Learned estimates of DFT results for materials that may not exist:

ML-r2SCAN+rVV10 run on CsK2Be3I9 (C2/m) finished: m_h* = 2.21 m_e
ML-r2SCAN run on CsGd3Ti2AlO10 (F-43m) finished: compression modulus = 159 GPa
ML-r2SCAN run on Ir3Pt on a-Al2O3 (remark: a learned potential made the glass; this method failed a lab check) finished: metal gate effective work function = 5.16 eV
ML-HSE06, on the structure from HSEsol run on Na3V4O10(BO3) (P3) finished: HSE06 electronic dielectric constant = 3.68
ML-r2SCAN run on ordered Na3Al1.2Ga0.8As1.8P1.2 (C2/c), at 300 K finished: isotopically pure lattice thermal conductivity = 1.06 W m-1 K-1
ML-HSE06 run on BaMo4O8(PO4)2 (I-42m), zirconium at the barium position (Zr_{Ba}) (remark: further charges may be stable) finished: acceptor ionization energy (0/-1) = 2.83 eV
ML-r2SCAN+rVV10 run on cubic Xe(100)/HfO2(010) [Pbca] junction, lattice match 2 (remark: this method failed a lab check) finished: work of interfacial separation = 0.19 J/m^2
ML-r2SCAN+rVV10 run on tetragonal MoSi2(001)/cubic Cu15Si4(110) junction (remark: this method failed a lab check) finished: work of interfacial separation = 3.11 J/m^2